Rough figures, taken from calculations and perturbed at random

1. bulk 2H-WSe2, Ga_int in the +1 charge state: approximate r2SCAN (remark: r2SCAN's barrier changed by -0.13 eV from the smaller supercell to the larger, so it may not be converged in the cell's size) migration energy (within the (0 0 1) plane) 1.14 eV